Estimates, from a fitted model

ML-estimated band gap [electron volts]:
Lu3PO7 is 6.33
Zr4Co2Ga2P4O23 is 3.70
Ag3CsO2 is 1.96
Pt2Bi2Cs7Br21 is 1.78
Na1.2MgSnP0.8 is 0.62
Na2Ga1.97In0.03GeS6 is 3.26
Hg3Na2Se8Sn2 is 1.81
Mn3In2W2O12 is 2.36
ErSbPd is 0.22
Y0.6Lu0.4MnS3 is 1.27
LaBr2.7Pd0.3 is 2.49
RuNa2S3 is 0.69
PrAgTe2 is 1.14
RbMgTb3Se6 is 2.09
Bi2CdCs4Cl12 is 3.21
NbLuSr2O6 is 3.91
potassium thiogallate is 3.65
Cs2SnI3.82Br2.18 [Fm-3m, #225] is 1.57
nickel stannate is 2.75
CsFeI0.93Cl2.07 is 2.85
Pd0.99Ni0.01Se2 is 0.54
Ca2ScAs0.92P0.08O6 is 4.20
Sn3Ba4Se9Cl2 is 1.81
K2NaLaI6 is 3.77